These calculated values have been blurred a little, so none is exact.

The approximate r2SCAN prediction for the segregation energy (from the interior of In0.5Ga0.5As) of scandium substituted for gallium or indium at the interface between In0.5Ga0.5As and the InP(001) substrate (1.43×10¹⁴ per cm²) is -0.16 eV.
The approximate HSE06 prediction for the segregation energy (from the interior of In0.5Ga0.5P) of Sn in place of Al, Ga or In at the interface of In0.5Al0.5P on In0.5Ga0.5P(001) (1.55×10¹⁴ per cm²) is 0.10 eV.
[approximate r2SCAN] The top of the highest hop in which the guest moves for diffusion of the Cu_Zn-V_Zn complex in ZnO (-2 charge state, unpaired electrons: 1) is about 0.9 eV.
When substitutional Se on the As site at the Al0.5Ga0.5As/GaAs(001) interface (1.56×10¹⁴ per cm²) is treated with approximate HSE06, the energy relative to the main interface site (in place of As, in the first atomic layer of GaAs) is 0.0 eV.
Method: approximate r2SCAN; property: upper bound on the migration barrier (in all three dimensions); structure: interstitial copper diffusion in β-Ga2O3 (+2 charge state, unpaired electrons: 1); value: 1.55 eV.
Next is an yttrium–scandium defect pair (Y_Al–Sc_Al) in AlN, where approximate PBE0 puts the transition level above valence band (0/-1) at 6.1 eV.
Using approximate r2SCAN, we find that the energy relative to the main interface site (in place of Si, in the second atomic layer of Si) for bismuth occupying germanium or silicon sites at the interface of silicon grown on (001)-oriented Si0.75Ge0.25 (1.66×10¹⁴ per cm²) (remark: the alloy is an ordered stand-in) is about 0.03 eV.
System: a Σ5(210) grain boundary in Ir with substitutional S at the loose site; functional: approximate r2SCAN (VASP, on a learned potential's structure, grain ang: 14, mesh ang: 32, relaxed ang: 10); segregation energy per defect: about -2.3 eV.
For H as an interstitial at the interface of GaP on Si(001) (1.69×10¹⁴ per cm²), the approximate r2SCAN partition energy (inside GaP less inside Si) is about 0.41 eV.
When a film of PtAl(111) on CaO2H2(0001) (remark: this method failed a lab check: a barrier's change between two metals on one substrate) is treated with approximate r2SCAN+rVV10 with HSE06 band edges, the hole barrier is 4.4 eV.
For reference, the approximate HSE06 binding energy (positive if they attract) (between neutral defects) for Zn on Ga's site next to interstitial Ga in beta-Ga2O3 (C2/m) is about 4.85 eV.
